Machine-learning estimates for real and hypothetical materials (not calculations):

- triclinic Sr4TeS3 (No. 2): ML-r2SCAN+rVV10 electron effective mass 0.4 m_e
- triclinic GaScSr2S5 (No. 2): ML-r2SCAN+rVV10 electron effective mass 0.8 m_e
- tetragonal GaGd3S6 (No. 82): ML-r2SCAN+rVV10 electron effective mass 2.1 m_e
- trigonal InCaKF6 (No. 163): ML-r2SCAN+rVV10 electron effective mass 0.7 m_e
- Ca2GaInSe5 (Cmc21): ML-r2SCAN+rVV10 electron effective mass 0.3 m_e
- orthorhombic AcOBr (No. 62): ML-r2SCAN+rVV10 electron effective mass 0.5 m_e
- Ba2ZrMoO6 (I4/mmm): ML-r2SCAN+U electron effective mass 0.7 m_e
- Ba4TeS7 (Fmm2): ML-HSE06 with spin-orbit coupling where it matters, over all directions electron effective mass 0.6 m_e
- Ca2V2O7 (P21/c): ML-r²SCAN electron effective mass 12 m_e
- tetragonal Rb2TeBr4 (No. 139): ML-r2SCAN+rVV10 electron effective mass 0.7 m_e
- CaMnTiN3 (C2/c): ML-r²SCAN electron effective mass 1.2 m_e
- tetragonal Sr6As4P6Pb (No. 122): ML-r2SCAN+rVV10 electron effective mass 0.7 m_e
- monoclinic Bi2Cs2Te2SeS (No. 14): ML-r2SCAN+rVV10 electron effective mass 0.28 m_e
- hexagonal BiCaNa (No. 189): ML-HSE electron effective mass 0.10 m_e
- Zn2PI (Pna21): ML-r2SCAN+rVV10 electron effective mass 0.22 m_e
- CdH8C3Br4N6 (R3): ML-r2SCAN+rVV10 electron effective mass 0.8 m_e